1. lithium magnesium orthosilicate (Pc, no. 7): ML-r²SCAN shear modulus 52 GPa
2. interface of Bi₀.₅Y₀.₅GaO₃ with PbTiO₃, (001) orientation, at the in-plane lattice constant of NdLuO₃: an ML model of a dielectric-dependent hybrid + SOC (remark: this method failed a lab check) ΔE_c (PbTiO₃ relative to Y₀.₅Bi₀.₅GaO₃) -1.30 eV
3. Zr₄AgY₃ (P4/mmm, no. 123): ML-r²SCAN plasma energy ħω_p 2.99 eV
4. Hf₂Ti₄Al₃N₃ (C2/c, no. 15), nitrogen vacancy diffusion, path: the easiest: ML-r²SCAN on a learned potential's paths migration energy 3.37 eV
5. Nb₂Cr₃Ga (R-3m, no. 166): ML-r²SCAN room-temperature resistivity 31.9 μΩ cm
6. crystalline PtZn on amorphous Al2O3: ML-r²SCAN (remark: a learned potential made the glass; this method failed a lab check) WF_eff 4.78 eV
7. amorphous Zn77Sn13Lu10 oxide: ML-r²SCAN+rVV10 (remark: a learned potential made the glass) modulus of elasticity 101 GPa
8. La₂O₂S (0001) (P-3m1) on a SrZrN₂ (10-14) (R-3m) substrate: ML-r²SCAN+rVV10 with HSE06 band edges ΔE_v (La₂O₂S relative to SrZrN₂) -1.65 eV
9. interface between PdCu₃ and InP (110): ML-r²SCAN with HSE06 band edges (remark: this method failed a lab check) n-type barrier height 0.36 eV
10. VB (010) (Cmcm)/HfS₂ (0001) (P-3m1): ML-r²SCAN+rVV10 (remark: this method failed a lab check) separation work 2.07 J/m²
11. ZrAuIn (P2₁, no. 4), neutral indium-site vacancy (VIn), In-rich: ML-LDA energy of formation 2.83 eV
12. germanous oxide (P4/nmm, no. 129): ML-HSE06 predicted bandgap energy 1.04 eV